Values estimated by a neural network for real and hypothetical materials.

Calculations on iron arsenide (Fe3As) [P6322, hexagonal] with ML-r2SCAN yield an orientation-averaged linear expansion coefficient α(300 K) of 15.3 ppm/K.

With ML-r²SCAN, quasi-harmonic to first order, we obtain for the Mg-Ir-Ag compound Mg2IrAg [C2/m, monoclinic] a r2SCAN-calculated average linear thermal expansivity at T = 300 K of 14.3 ppm/K.

With ML-r2SCAN, we obtain for the Ga-Ni-Sn-Pd compound Ga6Ni2Sn3Pd [P3m1, trigonal] an orientation-averaged linear expansion coefficient α(300 K) of 15.5 ppm/K.

Calculations on Be2SnSiAs4 [I-4] with ML-r²SCAN, quasi-harmonic to first order yield a r2SCAN-calculated average linear thermal expansivity at T = 300 K of 5.9 ppm/K.

With ML-r²SCAN, quasi-harmonic to first order, we obtain for cobalt gold nitride (Co3Au2N2) [P42/nmc, tetragonal] a r2SCAN-calculated average linear thermal expansivity at T = 300 K of 11.2 ppm/K.

Calculations on the Ti-Ni-Ir-W compound Ti16Ni9Ir3W4 [Im-3m, cubic] with ML-r²SCAN, quasi-harmonic to first order yield a r2SCAN-calculated average linear thermal expansivity at T = 300 K of 8.1 ppm/K.

With ML-r²SCAN+rVV10, we obtain for BaAgP [P63/mmc] an orientation-averaged linear expansion coefficient α(300 K) of 13.7 ppm/K.

With ML-r²SCAN, quasi-harmonic to first order, we obtain for PdRh3O6 [P63/mmc] a r2SCAN-calculated average linear thermal expansivity at T = 300 K of 5.8 ppm/K.

With ML-r²SCAN+rVV10, quasi-harmonic to first order, we obtain for CaMgTe2 [Pnma] a r2SCAN-calculated average linear thermal expansivity at T = 300 K of 18.2 ppm/K.

Calculations on C6H6N4O3Pb [P21/c] with ML-r²SCAN, quasi-harmonic to first order yield a r2SCAN-calculated average linear thermal expansivity at T = 300 K of 20.8 ppm/K.

With ML-r²SCAN, quasi-harmonic to first order, we obtain for AgTiO2 [P2/m] a r2SCAN-calculated average linear thermal expansivity at T = 300 K of 9.3 ppm/K.

Calculations on Co7Al [Fm-3m] with ML-r²SCAN, quasi-harmonic to first order yield a r2SCAN-calculated average linear thermal expansivity at T = 300 K of 11.4 ppm/K.

With ML-r²SCAN, quasi-harmonic to first order, we obtain for Y2ZrNbSb2 [P-6m2] a r2SCAN-calculated average linear thermal expansivity at T = 300 K of 9.1 ppm/K.

With ML-r2SCAN, we obtain for Mg3B7O13S [P2/m, monoclinic] an orientation-averaged linear expansion coefficient α(300 K) of 4.6 ppm/K.

With ML-r²SCAN, quasi-harmonic to first order, we obtain for copper arsenide (CuAs) [Pnma, orthorhombic] a r2SCAN-calculated average linear thermal expansivity at T = 300 K of 15.9 ppm/K.

Calculations on Fe14CoGe [Cmmm] with ML-r²SCAN, quasi-harmonic to first order yield a r2SCAN-calculated average linear thermal expansivity at T = 300 K of 11.9 ppm/K.